Machine-learning estimates, not calculations

formula; functional; remark; work of interfacial separation [J/m^2]
fcc copper (100) on monoclinic Ta6S (100); surrogate r2SCAN+rVV10; -; 3.25
orthorhombic ditungsten carbide (010) on cubic TbHg (111); surrogate r2SCAN+rVV10; -; 3.94
P63/mmc Mo2GaC(0001) on Pnma CaH2(001); surrogate r2SCAN+rVV10; this method failed a lab check: work of separation; 2.05
bcc niobium (110) on rhombohedral thallium bismuth sulfide (10-14); surrogate r2SCAN+rVV10; this method failed a lab check: work of separation; 3.11